Within ML-r2SCAN meta-GGA, rhombohedral Rb₃Pd₂O₆ (R3̄) is found to have a DOS at EF of 0.322 per eV per atom.
CsHoMo2O8 (P2/c) (at 300 K) was studied in ML-r2SCAN meta-GGA, where its heat-carrier mean free path (median) equals 2.71 nm.
Within ML-r2SCAN+U, cubic AgCaFeSnO₆ (F4̄3m) is found to have a transport spin polarization of 78 %.
Within ML-r2SCAN meta-GGA, Ba4O3Si5 (P-6m2) is found to have a mean imaginary dielectric constant ε₂ due to interband transitions at wavelengths of 800 to 2500 nm of 6.9.